Estimates, from a fitted model

ML-estimated static dielectric constant
Nd3Y2CrCo4O15: 19
gadolinium rhodium oxide (GdRhO₃): 16
CaCo₀.₉₂Al₀.₁₅₅₂In₀.₀₀₄₈Si₁.₉₂O₆: 8
barium neodymium tantalum oxide (Ba₂NdTaO₆): 39
ytterbium hydride (YbH₃): 14
CsNa₂(OH)₃: 8
Sc0.13Al0.87N: 12
potassium manganese oxide (K₂MnO₃): 9